## Ti2V2Co3 [C2/m]
ML-DFT-r2SCAN results
root mean square (RMS) electron velocity on the Fermi surface: 2.30 ×10⁵ m/s